compound & symmetry & theory & ab-plane effective electron mass [m_0] \\
\hline
cesium silver zinc fluoride Cs2AgZnF6 & P4/mmm, no. 123 & ML-r2SCAN & 1.61 \\
NaGaCr2O8 & P-3m1 & ML-r2SCAN & 3.0 \\
gadolinium uranium oxide Gd2UO6 & P-42m, no. 111 & ML-r2SCAN & 6.4 \\
Al3 Bi1 Mg3 O9 & R-3, no. 148 & ML-r2SCAN & 1.14 \\